Surrogate-model predictions

ML-estimated r²SCAN+rVV10 run on P-6m2 MoP(0001) on P63/mmc Re(10-10) finished: work per unit area to separate the interface into two free surfaces = 5.75 J m⁻²
ML-estimated r²SCAN+rVV10 run on cubic ZrRh3(110)/cubic SrF2(110) (remark: this method failed a lab check: work of separation) finished: work per unit area to separate the interface into two free surfaces = 1.41 J m⁻²
ML-estimated r²SCAN+rVV10 run on tetragonal TaO2(100)/monoclinic NbTe2(20-1) finished: work per unit area to separate the interface into two free surfaces = 0.3 J m⁻²
ML-estimated r²SCAN+rVV10 run on body-centered tetragonal In(001)/rhombohedral AlF3(10-14) (remark: this method failed a lab check: work of separation) finished: work per unit area to separate the interface into two free surfaces = 0.21 J m⁻²
ML-estimated r²SCAN+rVV10 run on Pm-3m HoHg(110) on F-43m NbRuSb(110) (remark: this method failed a lab check: work of separation) finished: work per unit area to separate the interface into two free surfaces = 2.74 J m⁻²
ML-estimated r²SCAN+rVV10 run on CuAl2-type Mo2B(101)–NiAl(110) interface (remark: this method has passed no lab check, and failed one on pairs that react) finished: reversible work per unit area to separate the interface into two free surfaces = 3.67 J m⁻²
ML-estimated r²SCAN+rVV10 run on FeB-type ZrSi(210)–Mg(0001) interface (remark: this method has passed no lab check, and failed one on pairs that react) finished: reversible work per unit area to separate the interface into two free surfaces = 1.82 J m⁻²
ML-estimated r²SCAN+rVV10 run on monoclinic Cu2GeS3(010)/pyrochlore Ca2Ta2O7(110) finished: work per unit area to separate the interface into two free surfaces = 0.8 J m⁻²
ML-estimated r²SCAN+rVV10 run on Fm-3m DyH2(110) on P63/mmc Ru2B3(10-10) finished: work per unit area to separate the interface into two free surfaces = 2.35 J m⁻²
ML-estimated r²SCAN+rVV10 run on cubic PtSn2(111)/cubic BaO(100) (remark: this method failed a lab check: work of separation) finished: work per unit area to separate the interface into two free surfaces = 0.79 J m⁻²
ML-estimated r²SCAN+rVV10 run on orthorhombic Ru4Si3(001)/tetragonal TiAl3(112) finished: work per unit area to separate the interface into two free surfaces = 3.79 J m⁻²
ML-estimated r²SCAN+rVV10 run on rhombohedral As(0001)/rhombohedral Sr2NBr(0001) (remark: this method failed a lab check: work of separation) finished: work per unit area to separate the interface into two free surfaces = 0.23 J m⁻²
ML-estimated r²SCAN+rVV10 run on tetragonal Ba2Nb5O9(001)/cubic TmAu(110) finished: work per unit area to separate the interface into two free surfaces = 1.82 J m⁻²
ML-estimated r²SCAN+rVV10 run on orthorhombic GeS(100)/hexagonal LaSeF(10-12) finished: work per unit area to separate the interface into two free surfaces = 0.74 J m⁻²
ML-estimated r²SCAN+rVV10 run on tetragonal YSi2(103)/monoclinic HgCdO2(11-1) (remark: this method failed a lab check: work of separation) finished: work per unit area to separate the interface into two free surfaces = 2.01 J m⁻²
ML-estimated r²SCAN+rVV10 run on NaTl-type LiGa(111)/rhombohedral MoS2(0001) (remark: this method failed a lab check: work of separation) finished: work per unit area to separate the interface into two free surfaces = 0.52 J m⁻²